These calculated values have been blurred a little, so none is exact

| compound | symmetry | case | theory | remark | result |
|---|---|---|---|---|---|
| beta-gallium oxide | - | hafnium–zinc complex (Hf_Ga–Zn_Ga) | approximate HSE06 hybrid DFT | - | binding energy (positive if they attract) (Fermi level at mid-gap) 0.72 eV |
| monoclinic IGZO | P2/m, monoclinic | tungsten–vacancy complex (W_In–V_Zn), chemically ordered alloy | approximate HSE06 hybrid DFT | - | transition level below conduction band (+1/0) 0.81 eV |
| cubic carbon | Fd-3m, cubic | interstitial boron diffusion, diamond-cubic, 1+ charge state | approximate HSE06 hybrid DFT | - | migration barrier (in all three dimensions) 0.5 eV |
| orthorhombic hafnium oxide | Pca21, orthorhombic | aluminum–nitrogen complex (Al_Hf–N_O) | approximate HSE06 hybrid DFT | - | binding energy (positive if they attract) (Al_Hf(-1) + N_O(-1) → Al_Hf–N_O(-2)) 0.22 eV |
| Cu2O | Pn-3m | Zn on Cu's site next to Zn on Cu's site | approximate HSE06 hybrid DFT | the host may rearrange around Zn_Cu–Zn_Cu(-1) | binding energy (positive if they attract) (Zn_Cu(-1) + Zn_Cu(0) → Zn_Cu–Zn_Cu(-1)) 0.95 eV |
| wurtzite GaN | P63mc | Mn on Ga's site next to Sn on Ga's site | approximate HSE06 hybrid DFT | - | binding energy (positive if they attract) (Mn_Ga(-1) + Sn_Ga(+1) → Mn_Ga–Sn_Ga(0)) 0.9 eV |
| cubic YAG | Ia-3d, cubic | interstitial cobalt diffusion, garnet, neutral charge state, unpaired electrons: 1 | approximate HSE06 hybrid DFT | - | migration barrier (in all three dimensions) 0.13 eV |
| cubic Y2O3 | Ia-3 | F on O's site next to a vacancy of Y | approximate HSE06 hybrid DFT | the host may rearrange around F_O–v_Y(+2); the host may rearrange around v_Y(+1) | binding energy (positive if they attract) (F_O(+1) + v_Y(+1) → F_O–v_Y(+2)) 0.93 eV |
| silicon | - | tellurium–carbon complex (Te_Si–C_i) | approximate HSE06 hybrid DFT | the host may rearrange around Te_Si–C_i(0) | binding energy (positive if they attract) (Te_Si(0) + C_i(0) → Te_Si–C_i(0)) 1.53 eV |
| orthorhombic disilicon dinitride oxide | Cmc21, orthorhombic | phosphorus–phosphorus complex (P_Si–P_Si) | approximate HSE06 hybrid DFT | - | binding energy (positive if they attract) (Fermi level at mid-gap) -0.91 eV |
| theta-Al2O3 | C2/m | Si on Al's site next to interstitial H | approximate HSE06 hybrid DFT | - | binding energy (positive if they attract) (Si_Al(+1) + H_i(-1) → Si_Al–H_i(0)) 1.02 eV |
| monoclinic zirconia | - | germanium–oxygen complex (Ge_Zr–O_i) | approximate HSE06 hybrid DFT | - | binding energy (positive if they attract) (Ge_Zr(0) + O_i(+2) → Ge_Zr–O_i(+2)) 0.41 eV |